However they are worded, all statements below give machine-learned estimates of the named method's results, not calculations or measurements. Some random noise has been added.

Estimated interface segregation energy (lowest-energy interface site minus semiconductor bulk site) for S substituting for Si at the interface of NiSi2 on SiGe(001) (remark: an idealized interface) (estimated r2SCAN): -2.13 eV.
This section concerns an overlayer of Cu(111) on TiN(110) (rock salt type) with a sheet density of 9.5e14 C atoms per cm² at the buried interface (remark: this method has passed no lab check, and failed one on pairs that react), whose separation energy per unit area (after relaxation, impurity kept on the side that minimizes the energy) in estimated r2SCAN+rVV10 is 2.29 J m-2.
For a P–Cr defect pair (P_Ga–Cr_Ga) in GaAs, estimated HSE06 gives the pairing energy (neutral defects, positive if bound) as 0.75 eV.
Checked the estimated HSE06 binding energy (separated minus paired, all defects neutral) for the Y_Mo substitutional defect next to an added O atom on top of the layer in single-layer MoS2 and got 0.7 eV.
The table lists the estimated HSE06 binding energy (> 0 is attractive) for neutral defects for the Sc<sub>i</sub>–Sn<sub>Mg</sub> center in magnesium monoxide as about 3.02 eV.
With the estimated HSE06 functional, the binding energy (positive if they attract) (between neutral defects) for a complex of a hydrogen atom occupying a carbon lattice site and a molybdenum atom occupying a silicon lattice site in zinc-blende SiC works out to 1.7 eV.
Q: What is the estimated r2SCAN+rVV10 relaxed separation energy per unit area for the Ce(111)/ZrC(001) (rock salt type) stack with O at an areal density of 12.7 nm^-2 between the layers (remark: this method has passed no lab check, and failed one on pairs that react)? A: 1.28 J m-2.
